Estimates for ideal, clean interfaces

[ML-estimated r²SCAN+rVV10] Nb6C5 (110) [C2/m] grown on Pd7Se4 (010) [P21212]: work of separation = 3.36 J/m²
[ML-estimated r²SCAN+rVV10] TaN (10-10) [P-62m] grown on MoB2 (10-14) [R-3m]: work of separation = 3.8 J/m²
[ML-estimated r²SCAN+rVV10] Ru5Si3 (110) [Pbam] grown on BaTiO3 (11-20) [R3m] (remark: this method failed a lab check: work of separation): work of separation = 1.63 J/m²
[ML-estimated r²SCAN+rVV10] HfTe3 (001) [P21/m] grown on La (0001) [P63/mmc]: work of separation = 2.09 J/m²
[ML-estimated r²SCAN+rVV10] I41md NbP(001) on P-3m1 BaMg2Sb2(0001) (remark: this method failed a lab check: work of separation): work of separation = 2.04 J/m²
[ML-estimated r²SCAN+rVV10] TiAl3 (101) [I4/mmm] grown on NbP (001) [I41md]: work of separation = 3.82 J/m²
[ML-estimated r²SCAN+rVV10] K (100) [Im-3m] grown on ScB12 (110) [Fm-3m]: work of separation = 1.48 J/m²
[ML-estimated r²SCAN+rVV10] Lu2Ti2O7 (100) [Fd-3m] grown on AlF3 (01-12) [R-3c]: work of separation = 1.36 J/m²
[ML-estimated r²SCAN+rVV10] TaIrTe4 (001) [Pmn21] grown on PaIr3 (110) [Pm-3m]: work of separation = 1.85 J/m²
[ML-estimated r²SCAN+rVV10] Cu2HgSiS4 (010) [Pmn21] grown on CaMg2As2 (0001) [P-3m1]: work of separation = 0.56 J/m²
[ML-estimated r²SCAN+rVV10] P213 CoSi(111) on P-62m Pd2Si(0001): work of separation = 4.26 J/m²
[ML-estimated r²SCAN+rVV10] P63/mmc InSe(0001) on P-3m1 CaMg2Bi2(0001): work of separation = 0.34 J/m²
[ML-estimated r²SCAN+rVV10] TiSe (10-10) [P63/mmc] grown on Pr2O3 (0001) [P-3m1] (remark: this method failed a lab check: work of separation): work of separation = 0.88 J/m²
[ML-estimated r²SCAN+rVV10] LaN (100) [Fm-3m] grown on Sm2O2S (01-11) [P-3m1]: work of separation = 1.03 J/m²
[ML-estimated r²SCAN+rVV10] LaH2 (111) [Fm-3m] grown on InP (111)A [F-43m] (remark: this method failed a lab check: work of separation): work of separation = 1.6 J/m²
[ML-estimated r²SCAN+rVV10] Nb4AlC3 (0001) [P63/mmc] grown on Nb2B3 (010) [Cmcm]: work of separation = 4.21 J/m²
[ML-estimated r²SCAN+rVV10] Sr2NBr (0001) [R-3m] grown on KBr (110) [Fm-3m]: work of separation = 0.47 J/m²
[ML-estimated r²SCAN+rVV10] Ti2N (110) [P42/mnm] grown on NaBr (110) [Fm-3m] (remark: this method failed a lab check: work of separation): work of separation = 0.72 J/m²
[ML-estimated r²SCAN+rVV10] Fd-3m LuRh2(110) on Fm-3m Ag(111): work of separation = 2.67 J/m²
[ML-estimated r²SCAN+rVV10] PrH2 (111) [Fm-3m] grown on LaRh (010) [Cmcm]: work of separation = 1.07 J/m²
[ML-estimated r²SCAN+rVV10] TiSi (210) [Pnma] grown on TaGe2 (10-10) [P6222]: work of separation = 2.8 J/m²
[ML-estimated r²SCAN+rVV10] Pm-3m NdHg(100) on Fm-3m ThN(110): work of separation = 2.47 J/m²
[ML-estimated r²SCAN+rVV10] Hf5Si3 (0001) [P63/mcm] grown on Li2S (111) [Fm-3m] (remark: this method failed a lab check: work of separation): work of separation = 1.32 J/m²
[ML-estimated r²SCAN+rVV10] PdGe (111) [Pnma] grown on ScPt (110) [Pm-3m]: work of separation = 2.46 J/m²